Estimates for ideal, clean interfaces

| crystal | method | remark | interfacial work of separation [J/m2] |
|---|---|---|---|
| P3̄1c Ti₆O (101̄0) on a R3̄c Ga₂O₃ (101̄1) substrate | ML-estimated r2SCAN+rVV10 | this method failed a lab check: work of separation | 4.3 |